# Predictions of a model fitted to DFT for known or invented materials (not calculations)

formula & symmetry & system & method & remark & result \\
\hline
CdInAsS & R3m & O at the S position & ML-r2SCAN+rVV10 with HSE06 band edges & further charges may be stable & (0/1-) level relative to the valence band maximum 1.35 eV \\
TlAsPo$_{2}$ & P6$_{3}$/mmc & - & ML-r2SCAN+rVV10 & - & incompressibility 36.3 GPa \\
Fm-3m KF(100) on P-4m2 InGaAs2(100) [zincblende (110)] & - & - & ML-r2SCAN+rVV10 with HSE06 band edges & - & valence-band offset (KF minus InGaAs$_{2}$) -4.73 eV \\
RaCaH$_{4}$ (radium calcium hydride) & Pnma & (001) surface plane & ML-DFT (r2SCAN) & - & valence band maximum below the vacuum level 4.47 eV \\
P-6m2 NbN(10-11) on P-3m1 Ag2CaS2(0001) & - & - & ML-r2SCAN+rVV10 with HSE06 band edges & this method failed a lab check & electron barrier height -0.12 eV \\
ZrGa$_{2}$ contact to O-terminated diamond(111) & - & - & ML-r2SCAN with HSE06 band edges & this method failed a lab check & electron barrier height 4.02 eV \\
Pt5TlSi & P4mm & (001) surface & an ML model of the study of adsorption in HSE06 (starting from r2SCAN's structures) & - & adsorption energy E$_{ads}$ of H at the HSE06 level -0.68 eV \\
Cu$_{2}$SiSe$_{3}$ & Cc & Ni at the Cu position & ML-r2SCAN with HSE06 band edges & further charges may be stable & (0/1-) level relative to the valence band maximum 1.27 eV \\
In0.4375Al0.5625As0.75Sb0.25/Al0.125Ga0.875Sb on InAs0.5P0.5(001) & - & - & ML-HSE06 + spin-orbit coupling & this method failed a lab check & conduction-band offset (Al$_{0.125}$Ga$_{0.875}$Sb minus In$_{0.4375}$Al$_{0.5625}$As$_{0.75}$Sb$_{0.25}$) 0.32 eV \\
a-Si$_{0.82}$B$_{0.18}$O$_{0.82}$N$_{0.73}$ & - & - & ML-r2SCAN with HSE06's shift & a learned potential made the glass; this method failed a lab check & estimated Tauc bandgap E$_{g}$ 5.11 eV \\
Ti2Zr3 & C2/m & (201) surface & ML-DFT (PBEsol) & - & surface energy γ 1.89 J/m2 \\
Sc$_{4}$O$_{7}$ (scandium oxide) & P$\bar{1}$ & - & ML-r2SCAN+rVV10 & - & direction-averaged phonon thermal conductivity of the isotopically pure crystal at 300 K from the Boltzmann transport equation with r2SCAN 7.4 W/(m K) \\
KTaO$_{3}$/CaZrO$_{3}$ heterojunction, strained to Sr$_{0.5}$Ca$_{0.5}$SnO$_{3}$ (001) & - & - & an ML model of a dielectric-dependent hybrid + spin-orbit coupling & this method failed a lab check & valence-band offset (KTaO$_{3}$ minus CaZrO$_{3}$) 0.32 eV \\
Sr$_{2}$Nb$_{4}$IrCN$_{7}$ & P$\bar{4}$m2 & - & ML-hybrid DFT (HSE06) & - & estimated E$_{g}$ 0.00 eV \\
amorphous Fe$_{55}$B$_{23}$Co$_{22}$ alloy & - & - & ML-DFT (r2SCAN) & a learned potential made the glass; the modulus is about 15% above a fully relaxed glass's & Young's modulus E 185 GPa \\
W$_{2}$C$_{3}$NO$_{2}$F$_{17}$ & P$\bar{1}$ & - & ML-r2SCAN+rVV10 & - & incompressibility 13.8 GPa \\
SrMn(CO3)2 & R-3c & C on Mn's site & ML-r2SCAN with HSE06 band edges & further charges may be stable & (0/1-) level relative to the valence band maximum 4.14 eV \\
Ca-Ni-Rh-Bi compound Ca$_{2}$Ni$_{3}$RhBi$_{4}$ & P$\bar{4}$m2 & - & ML-DFT (r2SCAN) & - & ω$_{p}$ 3.70 eV \\
Li-Au-In compound Li$_{5}$Au$_{10}$In$_{16}$ & P6$_{3}$/m & - & ML-DFT (r2SCAN) & - & G 22.7 GPa \\
Rb$_{9}$Pu$_{6}$Ge$_{12}$Au$_{2}$C & Cm & - & ML-DFT (r2SCAN) & - & estimated E$_{g}$ 0.00 eV \\
AlInCuSnS5 & P3m1 & (11-20) surface & an ML model of the study of adsorption in HSE06+D4 (starting from r2SCAN's structures) & - & hydrogen adsorption energy E$_{ads}$ at the HSE06-D4 level -0.48 eV \\
C$_{2}$H$_{9}$AsN$_{4}$O$_{4}$S & P$\bar{1}$ & - & ML-r2SCAN+rVV10 & - & hole eff. mass 8.7 m_0 \\
LaPdF$_{6}$ (lanthanum palladium fluoride) & P$\bar{1}$ & - & ML-DFT (r2SCAN) & - & ε$_{s}$ 10.0 \\
Sr$_{7}$CoAg$_{14}$Ge$_{8}$S$_{29}$ & Pbam & (110) surface plane & ML-DFT (r2SCAN) & - & surface energy γ 0.48 J/m2 \\
BaS$_{2}$As$_{2}$ & R$\bar{3}$m & - & ML-r2SCAN+rVV10 & - & G 13.5 GPa \\
amorphous SiO2/HfO2 with an oxide layer of 75% W and 25% Ag & - & - & ML-DFT (r2SCAN) & a learned potential made the glass; this method failed a lab check; the HfO2 is largely crystalline & threshold voltage shift -0.519 V \\
TaCr2 on AlGaSb2(001) & - & - & ML-DFT (r2SCAN) & - & specific interfacial energy 1.05 J/m2 \\
amorphous SiO2/HfO2 with an oxide layer of 75% V and 25% Hg & - & - & ML-DFT (r2SCAN) & a learned potential made the glass; this method failed a lab check; the HfO2 is largely crystalline & threshold voltage shift -0.451 V \\
Zr$_{3}$Be$_{21}$C$_{6}$N$_{10}$ & P1 & - & ML-DFT (r2SCAN) & - & m$_{e}$* 0.63 m_0 \\
NaRe$_{2}$O$_{6}$ (sodium rhenium oxide) & Fm$\bar{3}$m & - & ML-DFT (r2SCAN) & - & G 129 GPa \\
NpSc$_{9}$TiN$_{10}$ (neptunium scandium titanium nitride) & R3m & - & ML-DFT (r2SCAN) & - & E$_{f}$ -2.06 eV atom⁻¹ \\
YbScV$_{2}$O$_{8}$ (ytterbium scandium vanadium oxide) & C2/m & (11$\bar{2}$) surface plane & ML-DFT (r2SCAN) & - & surface energy γ 0.66 J/m2 \\